Estimates, from a fitted model

# ML-estimated highest phonon frequency [cm^-1]; ML-estimated bulk modulus K [GPa]; ML-estimated volume per atom [Å³]; ML-estimated thermal conductivity λ [W/(m K)]
TeCl2: 314 14.9 30 1.22
La6SO12: 861 120 15.9 2.56
Ti0.1FeGe0.9H6O6: 2966 72 8.1 2.06
GeOsP: 459 196 15.0 11.3
AlClFe3Se4: 444 32.2 22 1.85
V4FeC3: 677 258 9.9 21.3
MnTiAgO6: 851 72 12.4 1.87
Ru2O3: 653 275 10.3 26.0
Rb3VTeO8 (space group #8): 892 36.3 17.2 1.04
RbAlH2CO5 (space group #74): 3095 41.8 11.4 1.57
In3SbS3: 321 34.4 27 1.05
Be(GeP)2 (space group #224): 549 82 18.2 17.8
Ca3PBr3: 253 34.4 29 2.10
CeLiP2: 423 65 19.9 2.48
CaAlGeH: 1210 49.5 18.1 4.33
Fe(BrO3)3: 890 33.0 14.8 2.47
ZnFe2Se3: 271 44.3 21 3.46
Hg3P2: 337 39.3 23 2.88
KAlH2CO5: 3010 41.4 10.7 1.88
Sc57Co13: 252 65 21 2.55
SSiSn: 406 50.0 22 9.9
Cs2I6Ir: 181 12.2 41 0.59
MnCr2F12: 755 18.8 12.9 1.72
Mn3TeS3Cl: 366 36.3 22 1.30